Approximate values from a learned model for real and hypothetical materials (not calculations):

Calculations on a two-layer BSe slab with ML-r2SCAN+rVV10 (remark: this method failed a lab check) yield a work of separation of 0.28 J/m2.
Calculations on bilayer IrBrTe4 with ML-r2SCAN+rVV10 (remark: this method failed a lab check) yield a work of separation of 0.40 J/m2.
Calculations on a two-layer Cu2Ga4S3Cl2 slab with ML-r2SCAN+rVV10 (remark: this method failed a lab check) yield a work of separation of 0.29 J/m2.
Calculations on a two-layer LuOI slab with ML-r2SCAN+rVV10 (remark: this method failed a lab check) yield a work of separation of 0.26 J/m2.
With ML-r2SCAN+rVV10, we obtain for a two-layer VFeS3 slab (remark: this method failed a lab check) a work of separation of 0.34 J/m2.
Calculations on a two-layer NbMo2S2 slab with ML-r2SCAN+rVV10 (remark: this method failed a lab check) yield a work of separation of 0.43 J/m2.
Calculations on a two-layer InTeI slab with ML-r2SCAN+rVV10 (remark: this method failed a lab check) yield a work of separation of 0.20 J/m2.
Calculations on bilayer Ta2AgSe4 with ML-r2SCAN+rVV10 (remark: this method failed a lab check) yield a work of separation of 0.40 J/m2.
With ML-r2SCAN+rVV10, we obtain for a two-layer TcCl3 slab (remark: this method failed a lab check) a work of separation of 0.23 J/m2.
With ML-r2SCAN+rVV10, we obtain for a two-layer NbSiS4 slab (remark: this method failed a lab check) a work of separation of 0.30 J/m2.
Calculations on a two-layer PbS2 slab with ML-r2SCAN+rVV10 (remark: this method failed a lab check) yield a work of separation of 0.32 J/m2.
Calculations on a two-layer La2I5 slab with ML-r2SCAN+rVV10 (remark: this method failed a lab check) yield a work of separation of 0.22 J/m2.
With ML-r2SCAN+rVV10, we obtain for a two-layer Zn3Ga2S6 slab (remark: this method failed a lab check) a work of separation of 0.40 J/m2.
With ML-r2SCAN+rVV10, we obtain for a two-layer MgPNb3 slab (remark: this method failed a lab check) a work of separation of 0.41 J/m2.
With ML-r2SCAN+rVV10, we obtain for a two-layer NbSe2Te2 slab (remark: this method failed a lab check) a work of separation of 0.31 J/m2.
With ML-r2SCAN+rVV10, we obtain for a two-layer Zr5P2S4 slab (remark: this method failed a lab check) a work of separation of 0.37 J/m2.
With ML-r2SCAN+rVV10, we obtain for the 3R-WS2 bilayer (remark: this method failed a lab check) a work of separation of 0.34 J/m2.
Calculations on a two-layer CaSe3 slab with ML-r2SCAN+rVV10 (remark: this method failed a lab check) yield a work of separation of 0.33 J/m2.
Calculations on a two-layer SnBi2Se4 slab with ML-r2SCAN+rVV10 (remark: this method failed a lab check) yield a work of separation of 0.30 J/m2.
With ML-r2SCAN+rVV10, we obtain for bilayer SnSb2Te4 (remark: this method failed a lab check) a work of separation of 0.33 J/m2.
Calculations on a two-layer AuSe2Cl2 slab with ML-r2SCAN+rVV10 (remark: this method failed a lab check) yield a work of separation of 0.26 J/m2.
Calculations on a two-layer Mn2O slab with ML-r2SCAN+rVV10 (remark: this method failed a lab check) yield a work of separation of 0.44 J/m2.
With ML-r2SCAN+rVV10, we obtain for a two-layer AgTe slab (remark: this method failed a lab check) a work of separation of 0.37 J/m2.
Calculations on bilayer BiSe2 with ML-r2SCAN+rVV10 (remark: this method failed a lab check) yield a work of separation of 0.34 J/m2.